Approximate values from a learned model for materials that may not exist (not first-principles results)

Formula	Theory	Remark	Work of separation [J/m²]
Pnma TiSi (210) deposited on P3̄m1 HfS₂ (0001), lattice match 2	ML-r²SCAN+rVV10	this method failed a lab check	0.62
Pm3̄m Ti₃InN (100) deposited on P3₁21 Te (101̄0)	ML-r²SCAN+rVV10	this method failed a lab check	2.49
Pm3̄m NdZn (100) deposited on P6₃/m Si₃N₄ (101̄0)	ML-r²SCAN+rVV10	this method failed a lab check	3.08
Aem2 Ta₃S₂ (010) deposited on I4/mcm Ni₂B (101)	ML-r²SCAN+rVV10	this method failed a lab check	1.42
Fm3̄m Pt (111) deposited on P4/mcc TaTe₄ (100), lattice match 2	ML-r²SCAN+rVV10	this method failed a lab check	1.57
P42/m PdS(001) on I4mm Pb2ZrTiO6(110) [perovskite (100)]	ML-r²SCAN+rVV10	this method failed a lab check	1.04
I4/mmm Ba₄As₂O (001) deposited on Aem2 Bi₂TeO₅ (100)	ML-r²SCAN+rVV10	this method failed a lab check	0.87
Fm3̄m ZrN (100) deposited on F4̄3m GaP (110), lattice match 2	ML-r²SCAN+rVV10	this method failed a lab check	1.34
Pmc21 AlInN2(100) [wurtzite (11-20)] on Pnma Sb2Se3(100)	ML-r²SCAN+rVV10	this method failed a lab check	0.73
F4̄3m ErNiSb (110) deposited on Fm3̄m Mg₂Si (110)	ML-r²SCAN+rVV10	this method failed a lab check	2.14
C2/m ZnV₂O₆ (101̄) deposited on P3₁21 Te (101̄0)	ML-r²SCAN+rVV10	this method failed a lab check	0.26
Fm-3m Au(110) on R-3m Sr3V2O8(01-12)	ML-r²SCAN+rVV10	this method failed a lab check	0.79
Fm3̄m MgO (100) deposited on P6₃/mcm Zr₅Al₃C (101̄0)	ML-r²SCAN+rVV10	this method failed a lab check	0.99
I4/mcm Ni₂B (101) deposited on P6₃/mmc Ho (101̄1), lattice match 3	ML-r²SCAN+rVV10	this method failed a lab check	4.19
I4̄2d ZnSiAs₂ (100) deposited on Fd3̄m LaPt₂ (100), lattice match 2	ML-r²SCAN+rVV10	this method failed a lab check	2.30
C2/m Ni₃Sn₄ (001) deposited on C2/m TaSb₂ (201̄)	ML-r²SCAN+rVV10	this method failed a lab check	1.57
Fm-3m Pt(111) on Fd-3m LiGa(111)	ML-r²SCAN+rVV10	this method failed a lab check	3.01
Pm-3m HoRh(110) on P-31m CaSb2O6(10-11)	ML-r²SCAN+rVV10	this method failed a lab check	3.17
Fm-3m CaF2(110) on Pnnm FeSe2(010), fit 3	ML-r²SCAN+rVV10	this method failed a lab check	0.33
Fm3̄m BaF₂ (111) deposited on Fm3̄m BaF₂ (110)	ML-r²SCAN+rVV10	this method failed a lab check	0.55
Pm3̄m RbCaF₃ (100) deposited on Cm B₄C (010), lattice match 2	ML-r²SCAN+rVV10	this method failed a lab check	1.31
Pnma SnS (100) deposited on Im3̄m W (100), lattice match 4	ML-r²SCAN+rVV10	this method failed a lab check	2.95
C2/m Ga₂O₃ (100) deposited on I4̄3d Sc₄C₃ (110)	ML-r²SCAN+rVV10	this method failed a lab check	2.08
I4̄2d MgGeAs₂ (001) deposited on P2₁3 FeSi (100)	ML-r²SCAN+rVV10	this method failed a lab check	2.33
Cmcm SnSe (111) deposited on I4̄2d CuAlSe₂ (110)	ML-r²SCAN+rVV10	this method failed a lab check	0.49
I4/mmm In (101) deposited on R3̄c Al₂O₃ (011̄2)	ML-r²SCAN+rVV10	this method failed a lab check	0.61
Fm3̄m Rh (110) deposited on P4/mbm RbAlF₄ (001)	ML-r²SCAN+rVV10	this method failed a lab check	0.27
P63/mmc Cd(0001) on I-42d CuGaS2(110)	ML-r²SCAN+rVV10	this method failed a lab check	0.64
Fm3̄m CaTe (100) deposited on R3̄m GeSb₂Te₄ (0001)	ML-r²SCAN+rVV10	this method failed a lab check	0.32
P63/mmc Ru(0001) on P4/nmm BiOCl(001)	ML-r²SCAN+rVV10	this method failed a lab check	0.66
Fm3̄m DyH₂ (111) deposited on Pna2₁ BeSiN₂ (010)	ML-r²SCAN+rVV10	this method failed a lab check	1.94
P6₃/mcm Hf₅Ge₃ (0001) deposited on Fm3̄m SrO (100), lattice match 2	ML-r²SCAN+rVV10	this method failed a lab check	1.50